# Properties predicted by machine learning

formula & symmetry & method & spin splitting of the conduction band [meV] \\
\hline
TaSrBa$_6$K$_5$As$_2$P$_8$ & P$\bar{1}$, #2 & ML-r²SCAN + SOC & 0.0 \\
Ca$_4$OI$_6$ & P6$_3$mc, #186 & ML-r²SCAN + SOC & 0.1 \\
Sn$_2$MgK$_3$Cl$_9$ & P$\bar{3}$m1, #164 & ML-r²SCAN + SOC & 0.0 \\
Si13H11BrF3VO2 & P-1 & ML-r²SCAN + SOC & 0.0 \\
CsCaSnF7 & Cmcm & ML-r²SCAN + SOC & 0.0 \\
Al$_2$AgCsBr$_8$ & P$\bar{3}$, #147 & ML-r²SCAN + SOC & 0.0 \\
Bi$_2$Pb$_2$N$_4$S & P$\bar{3}$m1, #164 & ML-r²SCAN + SOC & 0.0 \\
GaBa$_4$LiSb$_4$ & Pban, #50 & ML-r²SCAN + SOC & 0.0 \\
In$_2$CBrF & P3m1, #156 & ML-r²SCAN + SOC & 0.1 \\
PbSr$_3$F$_2$ & Cmcm, #63 & ML-r²SCAN + SOC & 0.0 \\
BiRbSe$_2$ & P4/mbm, #127 & ML-r²SCAN + SOC & 0.0 \\
C$_4$H$_4$Br$_2$O$_4$ & P2$_1$/c, #14 & ML-r²SCAN + SOC & 0.0 \\
LiH$_4$F$_5$ & I4$_1$/a, #88 & ML-r²SCAN + SOC & 0.0 \\
C$_6$H$_5$K$_2$BrO$_5$S & P2$_1$/c, #14 & ML-r²SCAN + SOC & 0.0 \\
Sc2(SeO4)3 & P21/c & ML-r²SCAN + SOC & 0.0 \\
La6MgO7(PO4)2 & C2 & ML-r²SCAN + SOC & 0.1 \\
Se$_2$O$_3$Sr$_3$ & R$\bar{3}$, #148 & ML-r²SCAN + SOC & 0.0 \\
Ca$_3$LiK$_3$Cs$_2$F$_{12}$ & P6$_3$, #173 & ML-r²SCAN + SOC & 0.0 \\
BaTlSeBr & R$\bar{3}$m, #166 & ML-r²SCAN + SOC & 0.0 \\
GaTlBr$_4$ & P2$_1$/c, #14 & ML-r²SCAN + SOC & 0.0 \\
AcAs$_2$O$_4$Br & R$\bar{3}$c, #167 & ML-r²SCAN + SOC & 0.0 \\
V$_2$CaSrO$_7$ & R$\bar{3}$m, #166 & ML-r²SCAN + SOC & 0.0 \\
C$_{10}$H$_3$Br$_2$Cl$_2$BiN$_2$ & P1, #1 & ML-r²SCAN + SOC & 17.9 \\
NbCs$_3$F$_8$ & P6$_3$mc, #186 & ML-r²SCAN + SOC & 0.0 \\
Bi$_4$Hg$_3$Sn$_2$S$_9$ & P$\bar{1}$, #2 & ML-r²SCAN + SOC & 0.0 \\
TaLaSi$_2$O$_8$ & I$\bar{4}$m2, #119 & ML-r²SCAN + SOC & 20.9 \\
C$_{10}$H$_7$F$_3$N$_2$O$_2$S & P$\bar{1}$, #2 & ML-r²SCAN + SOC & 0.0 \\
ZrAg$_3$TlS$_4$ & Cmc2$_1$, #36 & ML-r²SCAN + SOC & 51.1 \\
Sm$_2$Ge$_4$CN$_6$ & Pnma, #62 & ML-r²SCAN + SOC & 0.0 \\
LiGeSbS3 & Pm & ML-r²SCAN + SOC & 55.4 \\
Cu$_3$B$_{19}$Pb$_8$Br$_3$O$_{38}$ & Pnn2, #34 & ML-r²SCAN + SOC & 1.7 \\
Cr$_2$SrCs$_2$O$_6$ & R$\bar{3}$m, #166 & ML-r²SCAN + SOC & 0.0 \\